Surrogate-model predictions

{"compound": "HfO2", "system": "interstitial N atom in charge state +3, polar orthorhombic", "method": "estimated r2SCAN", "diffusion barrier [eV]": 0.88}
{"compound": "alpha-quartz SiO2", "system": "Mg_Si-Nb_Si complex", "method": "surrogate HSE06", "binding energy of the pair in charge state +1 [eV]": 1.66}
{"compound": "sinoite (Si2N2O)", "system": "single Cu interstitial next to O substituting for N", "method": "ML-HSE06", "binding energy (positive if they attract) (O_N(-1) + Cu_i(+1) → O_N–Cu_i(0)) [eV]": 2.7}
{"compound": "ZnTe", "space_group": "F-43m", "system": "migration of interstitial C, zinc-blende, charge +2", "method": "ML-r2SCAN", "activation energy for migration [eV]": 0.72}
{"compound": "zinc-blende SiGe", "space_group": "F-43m", "system": "Y_Ge-Mn_i complex, an ordered alloy", "method": "surrogate HSE06", "binding energy for all-neutral constituents [eV]": 1.42}
{"compound": "zinc-blende GaP", "system": "I_P substitution next to a missing gallium atom", "method": "ML-HSE06", "defect-pair binding energy for I_P(+2) + v_Ga(-1) → I_P–v_Ga(+1) [eV]": 2.01}
{"compound": "Hf0.5Zr0.5O2 in hafnia's polar orthorhombic form, with Hf and Zr in alternate (001) planes", "system": "Na_Zr-Zn_Hf pair", "method": "surrogate HSE06", "remark": "shallow levels aren't counted", "transition level for 0/-1 relative to the VBM [eV]": 0.92}
{"compound": "silicon", "system": "Cr_i-F_i pair", "method": "ML-predicted HSE06", "remark": "shallow levels aren't counted", "transition level for +2/0 relative to the VBM [eV]": 0.24}
{"compound": "rock-salt TaC", "system": "Pd substituting C and migrating via a C vacancy", "method": "ML-predicted r2SCAN", "migration enthalpy [eV]": 5.59}
{"compound": "bixbyite Y2O3", "system": "Be on Y's site next to Si on O's site", "method": "surrogate HSE06", "remark": "shallow levels aren't counted", "transition level for -1/-2 relative to the VBM [eV]": 4.06}
{"compound": "C", "space_group": "Fd-3m", "system": "S(i)^-2, diamond-cubic", "method": "surrogate r2SCAN", "kinetic barrier to long-range diffusion [eV]": 3.87}
{"compound": "bulk hexagonal BN", "system": "B_N substitutional defect and Ba on the B sublattice on neighbouring sites", "method": "surrogate HSE06", "binding energy (positive if they attract) (B_N(0) + Ba_B(+1) → B_N–Ba_B(+1)) [eV]": 3.28}
{"compound": "wurtzite BeO", "system": "Cl at a site normally held by O adjacent to Cu on the Be sublattice", "method": "surrogate HSE06", "binding energy when E_F lies at the conduction band's bottom [eV]": 1.51}
{"compound": "ZB InP", "system": "As on In's site next to Cd on In's site", "method": "estimated HSE06", "pair binding energy (As_In(+1) + Cd_In(-1) → As_In–Cd_In(0)) [eV]": 0.37}
{"compound": "MgO", "system": "Cl on O moving with a neighbouring V_O in the +1 charge state, rock-salt", "method": "estimated HSE06", "energy barrier for diffusion (excluding formation) [eV]": 4.64}
{"compound": "3C-silicon carbide", "system": "complex formed by a substitutional aluminum impurity at the silicon site and a substitutional vanadium impurity at the silicon site", "method": "surrogate DFT-HSE06", "binding energy (positive if they attract) (Al_Si(-1) + vanadium_Si(+1) → Al_Si–vanadium_Si(0)) [eV]": 0.58}
{"compound": "zinc-blende AlAs", "system": "complex of Ti on the Al site and a C interstitial", "method": "estimated HSE06", "remark": "shallow levels aren't counted", "-1/-2 level relative to the VBM [eV]": 2.09}
{"compound": "wurtzite AlN", "space_group": "P63mc", "system": "nearest-neighbor pair of Br substituting for N and Be substituting for Al", "method": "ML-HSE06", "binding energy at E_F = mid-gap [eV]": 2.25}
{"compound": "anatase TiO2", "system": "Sr_Ti-V_O pair", "method": "ML-predicted HSE06", "neutral binding energy [eV]": 5.31}
{"compound": "c-BAs", "system": "bromine substituting for arsenic paired with silicon replacing an arsenic atom", "method": "ML-HSE06", "remark": "shallow levels aren't counted", "transition level above valence band (0/-1) [eV]": 1.68}
{"compound": "zinc-blende ZnSe", "system": "C_Zn-Mg_Zn complex", "method": "ML-HSE06", "defect-pair binding energy for C_Zn(-2) + Mg_Zn(0) → C_Zn–Mg_Zn(-2) [eV]": 0.31}
{"compound": "corundum (Al2O3)", "system": "complex of a missing Al atom and an extra, interstitial Cr atom", "method": "ML-HSE06", "remark": "shallow levels aren't counted", "transition level above valence band (+2/+1) [eV]": 1.03}
{"compound": "InGaZnO4", "space_group": "P2/m", "system": "As-on-In substitution immediately neighbouring a single Ba atom replacing Ga, an ordered alloy", "method": "ML-predicted HSE06", "remark": "shallow levels aren't counted", "+3/+2 thermodynamic level (from VBM) [eV]": 0.23}
{"compound": "wurtzite GaN", "space_group": "P63mc", "system": "Cr atom at an interstitial site beside Y at a Ga site", "method": "surrogate HSE06", "binding energy for Y_Ga(0) + Cr_i(+3) → Y_Ga–Cr_i(+3) [eV]": 0.23}